These calculated values have been blurred a little, so none is exact

We ran approximate HSE on a complex of a vacant Zr site and Ge on the Zr site in monoclinic zirconia (remark: Ge_Zr–v_Zr(-6) may not be converged; v_Zr can rearrange into a lower defect) and found that its E_bind ((Ge_Zr-Va_Zr)′′′′′′ from Ge_Zr′′ + Va_Zr′′′′, > 0 is attractive) is -0.49 eV.

We ran approximate HSE on a complex of the H interstitial and Ga on the Cd site in cadmium telluride and found that its E_bind ((Ga_Cd-H_i)^× from Ga_Cd^• + H_i′, > 0 is attractive) is 1.12 eV.

When the As–vacancy pair in diamond (carbon) is calculated with approximate HSE, the E_bind (Fermi level at the conduction band minimum, > 0 is attractive) is 10.63 eV.

When Hf on Ge's site next to Y on Ge's site in alpha-quartz GeO2 [P3121] is calculated with approximate HSE (remark: the host may rearrange around Hf_Ge–Y_Ge(+2); Y_Ge can rearrange into a lower defect; the host may rearrange around Y_Ge(+2); a lower state of Y_Ge(+2) may be missing), the E_bind (Fermi level at the host's own trapped hole's level, > 0 is attractive) is 0.21 eV.

When a complex of S on the O site and Ag on the Zn site in zinc oxide is calculated with approximate HSE, the E_bind ((Ag_Zn-S_O)′ from Ag_Zn′ + S_O^×, > 0 is attractive) is 0.06 eV.

When a complex of Ti on the Hf site and Si on the Hf site in hafnon (hafnium silicate) is calculated with approximate HSE, the E_bind (neutral defects, > 0 is attractive) is 0.75 eV.

When a complex of Ga on the As site and Cu on the Ga site in gallium arsenide is calculated with approximate HSE (remark: Cu_Ga–Ga_As can rearrange into a lower defect), the E_bind (Fermi level at the conduction band minimum, > 0 is attractive) is -0.33 eV.

When a complex of the H interstitial and N on the O site in alpha-quartz silica [P3_221, trigonal] is calculated with approximate HSE, the E_bind ((N_O-H_i)^× from N_O′ + H_i^•, > 0 is attractive) is 3.53 eV.